These calculated values have been blurred a little, so none is exact.

Our approximate r²SCAN estimate of the binding energy Eb (> 0 is attractive) for N(Si) (q = -1) + Ni(i) (q = 0) ⇌ (N(Si)-Ni(i)) (q = -1) for the N-Ni pair (N(Si)–Ni(i)) in diamond cubic Si (remark: the host may rearrange around N_Si–Ni_i(-1)) is 0.77 eV.
When the Si-vacancy pair (SiB–VN) in h-BN (P63/mmc) is treated with approximate HSE, the (−/2−) charge transition level below the CBM is about 0.47 eV.
Approximate r²SCAN maximum saddle-point energy of jumps in which the solute moves for Sc migration by the vacancy mechanism in YOF (R-3m, rhombohedral, on Y's site, paired with a vacancy of Y, charge -3): about 2.58 eV.
Note on SrSn(001) on top of HfS2(0001) (remark: this method failed a lab check: a barrier's change between two metals on one substrate): barrier height ΦBp with approximate r²SCAN+rVV10 with HSE06 band edges is 1.60 eV.
In this work, the segregation energy from bulk Si0.25Ge0.75 for N in place of Ge or Si at the interface of Ge on Si0.25Ge0.75(001) (1.59×10¹⁴ per cm²) (remark: another sort of site lies lower; the alloy is an ordered stand-in) at the approximate r²SCAN level is 0.07 eV.
Using approximate r²SCAN+rVV10, we find that the unrelaxed W_sep for a Re(10-10) contact to ML h-BN is 0.8 J/m^2.
Entry for the N-Si pair (NO–SiHf) in polar orthorhombic HfO2 (Pca21) (remark: N_O–Si_Hf(+5) has rearranged away from the named sites; N_O–Si_Hf(+5) may not be converged; the host may rearrange around N_O(+7); N_O(+7) may not be converged): approximate HSE binding energy Eb (> 0 is attractive) for Fermi level at the host's own trapped hole's level = about 2.26 eV.
Here the binding energy Eb (> 0 is attractive) for neutral pair from neutral constituents for the Al-Sc pair (AlTi–ScTi) in antiferrodistortive TiSrO3 (remark: sensitive to the host's soft mode; the perfect host can distort, which the reference lacks; the host may rearrange around Al_Ti–Sc_Ti(0)) is given by approximate HSE as about 0.28 eV.
Approximate r²SCAN segregation energy from bulk Si0.5Ge0.5 for Te in place of Ge or Si at the interface of Si0.5Ge0.5 on Si(111) (0.65×10¹⁴ per cm²) (remark: the alloy is an ordered stand-in): about 0.01 eV.
The short answer is that the approximate HSE metastable (0/−) charge transition level below the CBM for the N-vacancy pair (NO–VLa) in hexagonal La2O3 (remark: the host may rearrange around N_O–v_La(0)) is about 2.2 eV.
The predicted segregation energy relative to the bulk for Si0.5Ge0.5 contacted by amorphous Ti0.50(Si,Ge)0.50 (sample 4) with P in place of Ge at site 4 of plane 4 (neighboring atoms: 3 Ge, 1 Si), using approximate r²SCAN (VASP, relaxed), is -0.17 eV.
